Estimates, from a fitted model

compound | ML-estimated a-axis length [Å]
AuBrO (#148) | 7.0
Nb2N0.9O0.1 (#162) | 5.65
P63/mmc TmCr2 | 6.17
Ag5RbTe3 (#125) | 13.2
Cu4FeY (#191) | 5.43
R-3m Rb3H12C12I | 11.2
K3LuAs0.04P1.96O8 (#147) | 6.4
AgK2O2F (#225) | 5.32